# Approximate values from a learned model for real and hypothetical materials

Calculations on Li2BeSn5Se10S2 (space group I-4) with ML-r2SCAN+rVV10 yield a bulk modulus B of 27.5 GPa. Calculations on In0.875Ga0.125As/In0.3125Al0.6875As0.8125Sb0.1875 on InP(110) with ML-HSE06+SOC (remark: this method failed a lab check) yield a conduction band offset of In₀.₃₁₂₅Al₀.₆₈₇₅As₀.₈₁₂₅Sb₀.₁₈₇₅ with respect to In₀.₈₇₅Ga₀.₁₂₅As of 0.87 eV. Calculations on a-Ge₀.₂₁Si₀.₅₁Se₀.₂₈ with ML-r²SCAN (remark: a learned potential made the glass) yield a static dielectric constant of 13.3. With ML-r2SCAN with HSE06 band edges, we obtain for the Ta vacancy in praseodymium orthotantalate (PrTaO₄) (space group C2/c) (remark: further charges may be stable; 4f levels left out) an acceptor ionization energy (0/1−) of 2.04 eV. With ML-r²SCAN, we obtain for the (001) surface of MgBe2(AsO4)2 (space group C2/c) an ionization energy of 7.87 eV. Calculations on the Te–Se antisite pair in Sn₂SeTe (space group R3m) (charge: 0) with ML-r2SCAN+rVV10 yield a formation energy of a pair of neighbouring anti-site defects of -0.08 eV. With ML-r2SCAN with HSE06 band edges, we obtain for a Ni₃B contact on BeTe(001) (remark: this method failed a lab check) an n-type Schottky barrier height of 1.94 eV. With ML-r²SCAN, we obtain for the (131̄) MnPo₇O₁₆ surface (space group C2) a surface energy σ of 0.61 J/m². Calculations on the F impurity in Au at T = 750 K with ML-r²SCAN yield a free energy of grain boundary segregation of -0.43 eV. With ML-r2SCAN+rVV10, we obtain for Ge₇₁Te₁₇Sb₇S₅ glass (remark: a learned potential made the glass) an elastic modulus of 52.6 GPa. With ML-r2SCAN+rVV10, we obtain for the (001) BaLu₄Sn₄Se surface (space group Pmmn) a surface energy σ of 0.38 J/m². With ML-r2SCAN+rVV10, we obtain for the Fe(110)/monolayer MoSi₂N₄ contact an unrelaxed work of separation W_sep of 0.44 J/m².